Estimates for ideal, clean interfaces

Within surrogate r2SCAN+rVV10, MAX-phase V2GaC(0001) covered by cubic Mo3Ge(100) is found to have a work of separation of 4.96 J/m².

fcc Cu(111) covered by orthorhombic IrSi(101) was studied in surrogate r2SCAN+rVV10, where its work of separation equals 3.49 J/m².

CdSb-type ZnAs(100) covered by hexagonal TiSe(10-10) was studied in surrogate r2SCAN+rVV10 (remark: this method failed a lab check: work of separation), where its work of separation equals 0.81 J/m².

Within surrogate r2SCAN+rVV10, orthorhombic BaMgF4(010) covered by orthorhombic Cr3C2(101) (remark: this method failed a lab check: work of separation) is found to have a work of separation of 0.84 J/m².

Within surrogate r2SCAN+rVV10, orthorhombic Fe3C(010) covered by orthorhombic VB(010) is found to have a work of separation of 5.47 J/m².

Within surrogate r2SCAN+rVV10, hcp Lu(0001) covered by monoclinic Co2Al9(101) is found to have a work of separation of 3.37 J/m².

Within surrogate r2SCAN+rVV10, cubic CaO(100) covered by bcc K(100) (remark: this method failed a lab check: work of separation) is found to have a work of separation of 0.22 J/m².

Within surrogate r2SCAN+rVV10, the Sr(001)/VSi-terminated V3Si(001) interface (remark: this method has passed no lab check, and failed one on pairs that react) is found to have a work of separation of 1.95 J/m².

fluorite CaF2(110) covered by tetragonal CdZnTe2(100) [zincblende (110)] was studied in surrogate r2SCAN+rVV10, where its work of separation equals 0.26 J/m².

Within surrogate r2SCAN+rVV10, hexagonal Ho(0001) covered by cubic NbO(100) is found to have a work of separation of 3.14 J/m².

Within surrogate r2SCAN+rVV10, tetragonal SnO2(100) covered by cubic Li3Sb(111) is found to have a work of separation of 1.31 J/m².

the Rh(111)/NaTaO3(010) interface was studied in surrogate r2SCAN+rVV10 (remark: this method failed a lab check: a work of adhesion's change between two substrates), where its work of separation equals 0.8 J/m².